Machine-learning estimates, not calculations

Crystal, Case, Theory, Remark, Transition level above valence band (+1/0) [eV]
sinoite (disilicon dinitride oxide), O-on-N antisite complexed with a Ca-on-Si substitution, ML-predicted HSE06, shallow levels aren't counted, 0.89